Estimates, from a fitted model

For each compound: ML-estimated lattice constant a [nm]; ML-estimated enthalpy of formation from the elements [eV/atom]; ML-estimated volume per atom V₀ [Å³]; ML-estimated bulk modulus B [GPa]
Ti0.15Pt0.85 (Fm-3m): 0.5594 -0.50 14.96 258
V6ZnInO2 (Pm-3m): 0.5546 -0.93 12.84 171
CsPt2Br5 (cesium platinum bromide) (I4/mcm): 0.899 -0.81 31.2 14.9
Ce3Al0.85In0.15N0.95 (cerium aluminum indium nitride) (Pm-3m): 0.5380 -0.90 24.6 70
CuCo2S3.86Se0.14 (Fd-3m): 0.966 -0.50 15.21 116
Eu2Pt6Al3 (R-3c): 0.767 -1.04 17.89 138
Yb7Mn4InGe12 (ytterbium manganese indium germanide) (P4/m): 0.901 -0.57 19.37 81
K2LaNb2BrO7 (P4/mmm): 0.3959 -2.91 16.68 61
Cs4Ce3Cl (cesium cerium chloride) (I4/mcm): 0.887 -0.47 64.2 5.2
Sc2Ni (I4/mcm): 0.768 -0.38 18.97 81
GdVSi (gadolinium vanadium silicide) (P4/nmm): 0.3982 -0.65 19.55 80
Re0.46C0.54 (P63/mmc): 0.2800 -0.05 10.10 406
Cs2IrBr6 (Fm-3m): 1.070 -1.19 33.5 12.2
Te13B6Cu7 (R3): 0.5979 -0.02 21.8 64
BaCrBO3F2 (P63/m): 0.5099 -3.13 12.48 77
TlSbTeS (R-3m): 0.4283 -0.28 29.3 31.0
LaCuSb1.98Ga0.02 (P4/nmm): 0.4381 -0.80 24.6 73
La2BaSe5Ni (I4/mcm): 0.831 -1.84 26.4 53
Rb2In6Ge3Te14 (P-3m1): 0.860 -0.44 35.8 19.4
RbMnF6 (rubidium manganese fluoride) (R-3): 0.718 -2.43 15.10 14.1
Li2VO2Cl (Fm-3m): 0.4271 -2.37 12.15 60
PrNi3S4 (praseodymium nickel sulfide) (Pm-3n): 0.647 -1.03 16.61 104
intermetallic Mg2Ti6Ru (P-62m): 0.702 -0.15 17.63 102
Sr0.6Ca0.4ZnC2O6 (R-3): 0.5510 -2.11 11.02 94
Sm2NiGe3 (samarium nickel germanide) (P6/mmm): 0.4382 -0.84 20.2 88
BaTl2Mo2O8 (barium thallium molybdenum oxide) (R-3m): 0.6078 -2.06 17.64 40.8
GdYAl3.05Ge3 (gadolinium yttrium aluminum germanide) (R-3c): 0.4830 -0.58 20.3 78
AlSc3 (Pm-3m): 0.4776 -0.37 21.7 67
intermetallic ZrLa2 (P63/mmc): 0.4212 -0.04 32.5 37.4
CaAg2F4 (I41/a): 0.715 -2.42 14.58 66
CsCa0.96Tm0.04Cl1.5Br1.5 (Pm-3m): 0.5437 -2.50 34.1 22.4
Mn2SbIr (I-4m2): 0.5164 -0.26 15.68 129